Note: every value here is a machine-learned estimate of the named method's result; none was calculated or measured. Some random noise has been added.

For an interface between La5Si3 (relaxed from COD 1531377) and Ge(001) containing one Al atom in place of a host Ge atom (remark: an idealized interface), the segregation energy (final minus initial energy as the dopant leaves the semiconductor interior for the best interface site) expected from ML-r2SCAN is -0.9 eV.
System: TiN(001) on TiSi-ended Mn5Si3-type Ti5Si3(0001) with a sheet density of 9.1e14 N atoms per cm² trapped beneath the film (remark: this method has passed no lab check, and failed one on pairs that react); functional: ML-r2SCAN+rVV10; work of adhesion (energy per area to part the interface into relaxed surfaces, leaving the impurity where the energy is lower): 1.3 J/m².
Within the ML-HSE06 approximation, the neutral binding energy (referenced to the two isolated neutral defects, positive if pairing is favoured) for Zn on the Zr sublattice adjacent to a single vanadium interstitial in monoclinic ZrO2 takes the value 6.0 eV.
ML-HSE06 | a monovacancy with one Ge substituted in its first shell in Si (Fd-3m) with N at an interstitial site attached | attachment energy (one extra neutral interstitial joining a neutral cluster, positive if bound) | 4.30 eV
We report the ML-HSE06 pair binding energy (energy of the isolated neutral defects minus that of the neutral pair) for the first-neighbour pair formed by the Ti_Ge substitutional defect and the Mn interstitial in Ge as about 2.7 eV.
In the ML-HSE06 description of a single vanadium atom replacing Si and substitutional Ga on neighbouring sites in Si (Fd-3m) (remark: all defects neutral), the pairwise binding energy is 1.1 eV.
Note on the Mo(110)/La2SiO5(-101) (X1 oxyorthosilicate structure) boundary decorated with P at a coverage of 0.43 ML (remark: this method failed a lab check: a work of adhesion's change between two substrates): work of separation with ML-r2SCAN+rVV10 is 0.65 J/m2.
In the case of a defect pair in tetragonal SrTiO3 with Re on the Sr sublattice next to Ag at an interstitial site (remark: all defects neutral), the binding energy from ML-HSE06 is 3.3 eV.
For Ga at a site normally held by Ge in the interfacial region of TiIr (relaxed from COD 1523519)/Ge(001) (remark: an idealized interface), the ML-r2SCAN interface segregation energy (referenced to the dopant inside the semiconductor, negative if the best interface site attracts it) is -1.2 eV.
The complex binding energy (sum of the two neutral formation energies minus that of the neutral pair) for the nearest-neighbour pair of Na substituting for Si and a single Al interstitial in Si, according to ML-HSE06, is about 4.8 eV.
ML-r2SCAN predicts the interfacial work of separation for Ni2B(101) (CuAl2 structure) covered first with a sheet density of 5.0e14 S atoms per cm² and then with Sn(100) (remark: not checked against measurements) to be about 0.57 J/m².
With the ML-r2SCAN functional, the relaxed adhesion energy (work per area to split the interface, minimized over which surface keeps the impurity) for a film of Pd(001) on Pd-ended PdCoO2(0001) (delafossite structure) with 0.82 ML of Si at the interface (remark: not checked against measurements) works out to 4.9 J/m².
This section concerns a single Al interstitial at the boundary between Si(110) and a film of TaB2 (remark: an idealized interface), whose interface segregation energy (referenced to the dopant inside the semiconductor, negative if the best interface site attracts it) in ML-r2SCAN is about -2.40 eV.
System: the vacancy-dopant cluster MgB2V in Ge (Fd-3m); functional: ML-HSE06; total binding energy (neutral cluster relative to all its separate neutral parts, positive if bound): about 1.71 eV.
Entry for a pair of adjacent defects in zinc-blende GaSb comprising the S_Sb substitutional defect and the Re_Ga substitutional defect: ML-HSE06 binding energy (drop in energy from two distant neutral defects to one neutral pair) = 0.76 eV.
The predicted pair binding energy (energy of the isolated neutral defects minus that of the neutral pair) for a defect pair in La2O3 (P-3m1) with an interstitial Mn atom next to Sc at an interstitial site, using ML-HSE06, is about 1.0 eV.
The table lists the ML-HSE06 pair binding energy for the 1NN complex of a single N vacancy with a single Na atom replacing N in orthorhombic Si2N2O (remark: all defects neutral) as about 0.6 eV.
